A fitted model's guesses for materials that may not exist (not simulated directly)

## C2/c SrSiO3(11-1) on P-3m1 Ge2As2Te5(0001)
ML-r2SCAN+rVV10 results
remark: this method failed a lab check
work of separation: 0.28 J/m²

## P63mc MgTe(10-10) on Im-3m Mo(110)
ML-r2SCAN+rVV10 results
remark: this method failed a lab check
work of separation: 1.74 J/m²

## KNdTe2(0001)/RbLaO2(10-14) junction
ML-r2SCAN+rVV10 results
remark: this method failed a lab check
work of separation: 0.41 J/m²

## dimolybdenum nitride (100)/ferroelectric orthorhombic hafnium oxide (100) junction
ML-r2SCAN+rVV10 results
remark: this method failed a lab check
work of separation: 2.42 J/m²

## R-3m Sb(01-15) on R-3m Bi2Te3(0001)
ML-r2SCAN+rVV10 results
remark: this method failed a lab check
work of separation: 0.33 J/m²

## Ta3Al2C(110)/palladium ditelluride (0001) junction
ML-r2SCAN+rVV10 results
remark: this method failed a lab check
work of separation: 2.29 J/m²

## P-4m2 AlInP2(100) [zincblende (110)] on Fm-3m YN(100)
ML-r2SCAN+rVV10 results
remark: this method failed a lab check
work of separation: 0.96 J/m²

## tristrontium silicate (100)/hafnium silicate (101) junction
ML-r2SCAN+rVV10 results
remark: this method failed a lab check
work of separation: 2.02 J/m²

## Fd-3m La2Zr2O7(110) on F-43m InP(100), fit 2
ML-r2SCAN+rVV10 results
remark: this method failed a lab check
work of separation: 0.76 J/m²

## osmium diphosphide (010)/copper(100) junction, lattice match 4
ML-r2SCAN+rVV10 results
remark: this method failed a lab check
work of separation: 2.60 J/m²

## tantalum oxynitride (100)/manganese sulfide (100) junction
ML-r2SCAN+rVV10 results
remark: this method failed a lab check
work of separation: 1.28 J/m²

## P-3m1 NiTe2(0001) on R-3m GaGeTe(0001)
ML-r2SCAN+rVV10 results
remark: this method failed a lab check
work of separation: 0.30 J/m²

## ferroelectric orthorhombic hafnium oxide (100)/copper scandium oxide (10-10) junction
ML-r2SCAN+rVV10 results
remark: this method failed a lab check
work of separation: 1.61 J/m²

## I41/amd Sn(100) on Pnma Co2Si(101), fit 4
ML-r2SCAN+rVV10 results
remark: this method failed a lab check
work of separation: 2.80 J/m²

## protactinium(101)/hexagonal molybdenum ditelluride (0001) junction
ML-r2SCAN+rVV10 results
remark: this method failed a lab check
work of separation: 1.18 J/m²

## V3S(110)/TiAlN2(001) [rock salt (100)] junction
ML-r2SCAN+rVV10 results
remark: this method failed a lab check
work of separation: 3.07 J/m²

## palladium diarsenide (100)/zinc-blende boron nitride (100) junction, lattice match 2
ML-r2SCAN+rVV10 results
remark: this method failed a lab check
work of separation: 1.62 J/m²

## silver copper sulfide (010)/strontium peroxide (001) junction
ML-r2SCAN+rVV10 results
remark: this method failed a lab check
work of separation: 0.31 J/m²

## boron phosphide (111)B/potassium magnesium hydride (110) junction
ML-r2SCAN+rVV10 results
remark: this method failed a lab check
work of separation: 1.69 J/m²

## SiGe(110)/RbHoS2(0001) junction, lattice match 2
ML-r2SCAN+rVV10 results
remark: this method failed a lab check
work of separation: 0.33 J/m²

## calcium sulfide (100)/neodymium diselenide (100) junction
ML-r2SCAN+rVV10 results
remark: this method failed a lab check
work of separation: 0.56 J/m²

## Fd-3m La2Hf2O7(110) on P42/nmc ZrO2(100)
ML-r2SCAN+rVV10 results
remark: this method failed a lab check
work of separation: 1.78 J/m²

## lead fluoride (111)/BaPd(010) junction
ML-r2SCAN+rVV10 results
remark: this method failed a lab check
work of separation: 1.01 J/m²

## nickel(110)/indium arsenide (110) junction, lattice match 2
ML-r2SCAN+rVV10 results
remark: this method failed a lab check
work of separation: 2.63 J/m²

## silicon(100)/hexagonal cadmium sulfide (10-10) junction
ML-r2SCAN+rVV10 results
remark: this method failed a lab check
work of separation: 1.28 J/m²

## silica(100) [P4_32_12]/barium zirconate (110) junction
ML-r2SCAN+rVV10 results
remark: this method failed a lab check
work of separation: 3.08 J/m²

## R-3m HgIn(11-20) on Pbam PbZrO3(001)
ML-r2SCAN+rVV10 results
remark: this method failed a lab check
work of separation: 0.74 J/m²

## P63/mmc Sr(10-11) on P-43m Cu3NbSe4(110)
ML-r2SCAN+rVV10 results
remark: this method failed a lab check
work of separation: 1.61 J/m²

## lanthanum gallate (001)/silver selenate (011) junction
ML-r2SCAN+rVV10 results
remark: this method failed a lab check
work of separation: 1.23 J/m²

## silicon(100)/InGaAs2(001) [zincblende (100)] junction
ML-r2SCAN+rVV10 results
remark: this method failed a lab check
work of separation: 1.69 J/m²

## Mo2GaC(10-10)/rubidium trisulfide (110) junction
ML-r2SCAN+rVV10 results
remark: this method failed a lab check
work of separation: 0.78 J/m²

## dicobalt silicide (101)/gold(111) junction
ML-r2SCAN+rVV10 results
remark: this method failed a lab check
work of separation: 3.02 J/m²